Estimates from a network trained on simulations for materials that may not exist (not calculations).

Calculations on ZnAl2Te4 (zinc aluminum telluride) (No. 59) with ML-r²SCAN+U and HSE06 yield an electronic permittivity of 7.34.